A fitted model's guesses for real and hypothetical materials (not first-principles results)

According to ML-r2SCAN meta-GGA, the (01-12) surface of V3Ge10Bi6O36 in P3121 (from the bulk band edges) has an ionization energy of 6.28 eV.
At the ML-r2SCAN and r2SCAN+rVV10 level, CuGa2Al2Sb3Te2 in I-4m2 shows an electronic permittivity of 11.6.
According to ML-r2SCAN with HSE06 band edges, interstitial B in GaB2N3 in Cc (remark: further charges may be stable) has a transition level above valence band (+1/0) of 3.45 eV.
At the ML-r2SCAN meta-GGA level, Sn3RhFe4 in P4/mmm shows an energy of formation of 0.13 eV/atom.
At the ML-r2SCAN meta-GGA level, a neutral vacant O site in lithium lutetium copper oxide (LiLu2CuO6) in I4mm (O-rich regime) shows a defect formation energy of 0.63 eV.
According to ML-DFT (PBEsol), the (221) surface of CeRu2CP in Cmcm has a surface energy of 1.77 J/m2.
At the ML-r2SCAN meta-GGA level, the (101) facet of Ta-V-Os-W compound Ta6VOsW12 in C2/c shows a surface energy of 3.47 J/m2.
According to ML-r2SCAN and r2SCAN+rVV10, CsScZnTe3 in Cmcm has a static permittivity of 14.0.